ML-r²SCAN gives Sc9Ge3N5 (P-62m) a formation energy per atom of -1.57 eV per atom.
ML-r²SCAN predicts that Cs2Li2OsRuF12 (P21) has a formation energy per atom of -2.58 eV per atom.
ML-r²SCAN predicts that FeMg2Ru (P-3m1) has a formation energy per atom of 0.06 eV per atom.
ML-r2SCAN+U+rVV10 predicts that Cu2Ge3O10 (P-1) has a formation energy per atom of -1.23 eV per atom.